Surrogate-model predictions

wurtzite AlN, Ta at a site normally held by Al next to substitutional Ti on the Al site by ML-estimated HSE06 -> association energy for Ta_Al(0) + Ti_Al(0) → Ta_Al–Ti_Al(0) 0.85 eV
HfO2 (Pca21), Lu_Hf-Cr_i pair by ML-predicted HSE06 -> binding energy when E_F lies at mid-gap 0.55 eV
AlAs (F-43m), +2 state of interstitial N atoms, zinc-blende by surrogate HSE06 -> hopping barrier for long-range diffusion 1.66 eV
Hf0.5Zr0.5O2 in hafnia's polar orthorhombic form, with Hf and Zr in alternate (001) planes, complex of a P_O substitution and Sc substituting for Hf by ML-predicted HSE06 (remark: shallow levels aren't counted) -> +2/0 level, VBM-referenced 2.77 eV
GaAs, Na_Ga–V_Ga pair in the -5 charge state, zinc-blende by estimated HSE06 -> energy barrier for diffusion (excluding formation) 2.12 eV
zinc-blende SiGe (F-43m), B_Si-Be_Ge pair, an ordered alloy by estimated HSE06 -> binding energy of the complex formed via B_Si(-1) + Be_Ge(-2) + h⁺ → B_Si–Be_Ge(-2) -0.82 eV
InP (F-43m), interstitial Mo with charge +4, zinc-blende by estimated r2SCAN -> hopping barrier for long-range diffusion 1.88 eV
α-quartz SiO2, P_Si substitutional defect next to interstitial Si by surrogate HSE06 (remark: shallow levels aren't counted) -> ε(0/-1) referenced to the valence band edge 5.97 eV
monoclinic Ga2O3, substitutional La on the Ga site with the Se_O substitutional defect as its nearest neighbour by ML-HSE06 -> charge-neutral pair binding energy -0.12 eV
wurtzite ZnO (P63mc), F interstitial beside Ag substituting for Zn by ML-HSE06 (remark: shallow levels aren't counted) -> transition level below conduction band (+1/0) 2.48 eV
bixbyite In2O3 (Ia-3), complex of Ag at an In site and a Ti atom occupying an In site by surrogate HSE06 -> complex binding energy, Ag_In(-2) + Ti_In(+1) → Ag_In–Ti_In(-1) 0.97 eV
GaN (P63mc), substitutional Cl on the N sublattice diffusing with a N vacancy in charge state +3, wurtzite by ML-r2SCAN -> energy barrier for diffusion (excluding formation) 3.93 eV
ZnS (F-43m), As migration by the interstitial mechanism, zinc-blende, charge -1 by estimated r2SCAN -> diffusion barrier 0.78 eV
4H-SiC, Al_Si-Sn_C pair by surrogate HSE06 -> binding energy of the 0 complex 0.86 eV
bulk 2H-MoS2, rhenium substituting for molybdenum next to interstitial sodium by estimated HSE06 -> binding energy with pair and constituents neutral -0.04 eV
Si3N4 (P63/m), vanadium migration by the interstitial mechanism, β-phase, charge 0 by surrogate HSE06 -> migration barrier 0.67 eV
Al, F on the Al site paired with a Al vacancy, fcc by estimated r2SCAN -> activation energy for migration 1.22 eV
diamond cubic Si (Fd-3m), Sn_Si-Mn_i pair by surrogate HSE06 -> binding energy associated with Sn_Si(0) + Mn_i(0) → Sn_Si–Mn_i(0) 0.1 eV
rock-salt TiC, Ga_Ti + V_Ti complex by estimated r2SCAN -> migration enthalpy 5.17 eV
rhombohedral LaAlO3 (R-3c), K on Al's site next to Sn on La's site by ML-estimated HSE06 (remark: shallow levels aren't counted) -> 0/-1 level relative to the VBM 1.41 eV
BN, Ge_B–V_B pair [-2], zinc-blende by ML-HSE06 -> migration barrier 3.75 eV
rutile GeO2 (P42/mnm), Na substituting for Ge immediately neighbouring a single Zr atom replacing Ge by surrogate HSE06 (remark: shallow levels aren't counted) -> E_C − ε(+1/0) 3.21 eV
sphalerite ZnSe, Cl_Se-Fe_Zn pair by ML-HSE06 -> binding energy (positive if they attract) (Cl_Se(+1) + Fe_Zn(0) → Cl_Se–Fe_Zn(+1)) 0.24 eV
α-Al2O3, complex of one H atom in an interstitial position and a single Cu interstitial at nearest-neighbour separation by ML-estimated HSE06 -> binding energy with the Fermi level at mid-gap 0.04 eV